Estimates only: a machine-learned model predicted what each named method would give, and no value below is a calculation or measurement. Some random noise has been added.

Method: ML-r2SCAN+rVV10; property: relaxed interfacial work of separation; structure: the Cd(0001)/TiO2-ended cubic perovskite-type BaTiO3(001) junction incorporating a sheet density of 1.2e15 H atoms per cm² (remark: this method failed a lab check: a work of adhesion's change between two substrates); value: about 0.3 J/m2.
When S on a host lattice site sitting between the NiGa film and the Ge(001) surface (remark: an idealized interface) is treated with ML-r2SCAN, the bulk-to-interface transfer energy (dopant energy at the best interface site minus that in the semiconductor) is -2.0 eV.
Estimated total binding energy for the N2AlV cluster in silicon (remark: all defects neutral) (ML-HSE06): 6.3 eV.
At the ML-HSE06 level, the neutral-pair binding energy for a defect pair in AlAs with the Al_i defect next to the Al vacancy is 5.8 eV.
The ML-r2SCAN dopant segregation energy (best interface site relative to the semiconductor interior, negative if the interface is preferred) for one Cr atom in an interstitial position in the interfacial region of ScNi2Ga/Si(001) (remark: an idealized interface) is about -1.69 eV.
The work of separation after relaxation for Hf(0001) on Fe2P-type Pd2Si(11-21) with 2.8e14 Ti atoms per square centimetre between them (remark: not checked against measurements), according to ML-r2SCAN, is about 3.2 J/m2.
The table lists the ML-HSE06 binding energy (neutral pair relative to its separate neutral parts, positive if bound) for the 1NN complex of one Pd atom in place of a host Zn atom with the Te_O substitutional defect in ZnO (P63mc) as about 1.32 eV.
We report the ML-HSE06 pairing energy (isolated neutral defects minus neutral pair, positive if bound) for one As atom in place of a host S atom and Si on the S sublattice on neighbouring sites in monolayer MoS2 as 1.25 eV.
Here the defect binding energy (pair and separate parts all uncharged, positive means bound) for an extra C atom between lattice sites as a nearest neighbour of F at a site normally held by Ge in SiGe is given by ML-HSE06 as 3.4 eV.
Within the ML-r2SCAN approximation, the segregation energy (dopant energy at the best interface site minus that inside the semiconductor) for one Cr atom in an interstitial position at the interface of TiPt3 on Si(001) (remark: an idealized interface) takes the value about -1.0 eV.
The ML-r2SCAN+rVV10 functional places the relaxed separation energy per unit area for TiN(001) bonded to tungsten carbide-type TaN(10-10) with 11.9 Cl atoms per square nanometre in between (remark: this method has passed no lab check, and failed one on pairs that react) at 2.2 J/m2.
The table lists the ML-r2SCAN+rVV10 relaxed separation work for Au(111) on Nb-ended aluminium diboride-type NbB2(0001) with C impurities at 6.0e14 cm⁻² between them (remark: this method has passed no lab check, and failed one on pairs that react) as about 3.0 J/m2.
The neutral binding energy (referenced to the two isolated neutral defects, positive if pairing is favoured) for the Ta interstitial as a nearest neighbour of a substitutional F atom in Si, according to ML-HSE06, is 2.5 eV.
Modelling an interstitial Li atom immediately neighbouring Zr at an interstitial site in SiGe, ordered as zinc blende (the real alloy is random) (remark: all defects neutral) with ML-HSE06, one finds that the binding energy is 1.1 eV.
Going by ML-r2SCAN, the relaxed work of separation (cost per unit area of detaching the film, with the impurity on the more favourable face) for an overlayer of Ir(111) on La2O3(0001) (A-type sesquioxide structure) with 1.1e15 O atoms per square centimetre at the buried interface (remark: not checked against measurements) should be 0.9 J/m2.
Estimated work of separation after relaxation for an overlayer of Na(110) on ZrO2(101) (tetragonal zirconia structure) with Cl at a dose of 5.3e14 cm^-2 at the buried interface (remark: this method failed a lab check: a work of adhesion's change between two substrates) (ML-r2SCAN+rVV10): 0.6 J/m2.
